Compound; Space group; System; Theory; Remark; Result
YTOS; I4/mmm; -; ML-r²SCAN; -; shear modulus 66 GPa
Ge/Si0.8125Ge0.1875 heterostructure, coherently strained to (110)-oriented Si; -; -; ML-HSE06 + SOC; this method failed a lab check; CBO (Si0.8125Ge0.1875 relative to Ge) -0.10 eV
AgCaGa6; P4/mmm; single Ca ↔ Ag site swap, charge: 0; ML-r²SCAN; -; defect formation energy E_form of a closely spaced antisite pair 1.70 eV
Ga2LaPd3; Immm; -; ML-r²SCAN; -; plasma energy 3.73 eV
P3Pt7ScY2; I-4m2; -; ML-r²SCAN; -; shear modulus 64 GPa
amorphous Ti43Nb34W23 oxide; -; -; ML-r2SCAN+rVV10; a learned potential made the glass; formation energy per atom -2.84 eV/atom
MoS2(0001) (R3m) with a SrCN2(01-12) (R-3m) overlayer; -; -; ML-r2SCAN+rVV10 with HSE06 band edges; -; VBO (SrCN2 relative to MoS2) 0.27 eV
CoF6Ti; C2/m; -; ML-r2SCAN+U and HSE06; -; high-frequency dielectric constant 2.41
ordered Mg0.5Zn0.5O; P3m1; Ga atom occupying a Zn lattice site; ML-r2SCAN with HSE06 band edges; further charges may be stable; (+1/0) CTL above the VBM 3.47 eV
Ag7Au3S7Si; Cmc21; -; ML-r²SCAN; -; average linear thermal expansivity at T = 300 K 13.2 ppm/K
MoN/InAlAs2(001) interface; -; -; ML-r²SCAN; -; interfacial energy -2.62 J m⁻²
Si/Si0.75Ge0.25 heterostructure, coherently strained to (110)-oriented In0.75Ga0.25P; -; -; ML-HSE06 + SOC; this method failed a lab check; VBO (Si relative to Si0.75Ge0.25) -0.13 eV
Ga2SbS4; I4/m; (312) surface; ML-r2SCAN+rVV10; -; specific surface energy 0.38 J m⁻²
Sr2HfZrN4; P2/m; -; ML-r²SCAN; -; shear modulus 120 GPa
As2AuIn4S2Te2V; P1; -; ML-r²SCAN; -; shear modulus 15.7 GPa
BaSi/diamond(100) interface; -; -; ML-r2SCAN with HSE06 band edges; this method failed a lab check; electron barrier height 4.04 eV